Values estimated by a neural network

formula & symmetry & case & theory & remark & result \\
\hline
TiNbO3(PO4) & P1 & - & ML-HSE06 & - & estimated band gap 3.89 eV \\
BaLaTcN$_{4}$ & P2$_{1}$/m & - & ML-r²SCAN & - & electron effective mass 1.46 m_e \\
Cs$_{2}$MgFeF$_{6}$ & P4/mmm & - & ML-r2SCAN+U & - & hole mass 38 m_e \\
GeAu2Sn2Sb2 & Pmmm & - & ML-HSE06 & - & estimated band gap 0.00 eV \\
ScInO$_{3}$ & R$\bar{3}$ & (0001)-oriented surface, from the bulk band edges & ML-r²SCAN & - & ionization potential 6.36 eV \\
BaY$_{2}$O$_{4}$ & Pnma & V$_{\mathrm{O}}$, growth conditions giving the lowest defect formation energy & ML-r2SCAN with HSE06 band edges & further charges may be stable & formation energy with Fermi level in mid gap -1.20 eV \\
a-Se-Ge-Te (6 at.% Ge and 6 at.% Te, balance Se) & - & - & ML-r2SCAN with HSE06's shift & a learned potential made the glass; this method failed a lab check & estimated Tauc gap 1.37 eV \\
Cs$_{8}$Lu$_{2}$Hf$_{3}$Ag$_{2}$Au$_{6}$ & P$\bar{3}$1m & (0001)-oriented surface & ML-r²SCAN & - & work function 1.84 eV \\
monoclinic tantalum diarsenide (10$\bar{1}$)/trigonal praseodymium oxyselenide (0001) junction & - & - & ML-r2SCAN+rVV10 & this method failed a lab check & work of separation 0.78 J/m² \\
Sr$_{2}$CuFe$_{3}$Ge$_{4}$ & P$\bar{4}$m2 & - & ML-r²SCAN & - & estimated band gap 0.00 eV \\
W-Co-Hf amorphous alloy (30 at.% Co and 15 at.% Hf, balance W) & - & - & ML-r²SCAN & a learned potential made the glass; the modulus is about 15% above a fully relaxed glass's & Young's modulus 174 GPa \\
ordered Zn$_{0.8}$Hg$_{0.2}$Te & I$\bar{4}$ & for T = 300 K & ML-r2SCAN+rVV10 & - & isotopically pure lattice thermal conductivity 3.3 W/(m K) \\